Predictions of a model fitted to DFT for real and hypothetical materials (not calculations)

Q: What does ML-r²SCAN+rVV10 with HSE06 band edges give for nitrogen incorporated on the sulfur sublattice (N_S) in Sn2GeS3 in Pbcn (remark: further charges may be stable)?
A: The (0/1-) charge transition level above the VBM is 0.06 eV.

Task: estimate the ML-r²SCAN with HSE06 band edges result for the sodium vacancy (V_Na) in NaI3O8 in Pnc2 (remark: further charges may be stable).
Answer: (0/1-) charge transition level above the VBM 0.87 eV

Q: What does ML-DD-RSH-CAM give for gold incorporated on the gallium sublattice (Au_Ga) in gallium(III) arsenide in F-43m (remark: further charges may be stable)?
A: The (0/1-) charge transition level above the VBM is 0.46 eV.

Q: What does ML-DD-RSH-CAM give for a germanium-on-selenium antisite defect (Ge_Se) in germanium monoselenide in Ama2 (remark: further charges may be stable)?
A: The (0/1-) charge transition level above the VBM is 0.43 eV.